Machine-learning estimates, not calculations

Task: estimate the ML-HSE result for the (N(C) + Be(C)) complex in beta-carborundum.
Answer: binding energy (positive if they attract) (Be_C(0) + N_C(+1) → Be_C–N_C(+1)) 0.42 eV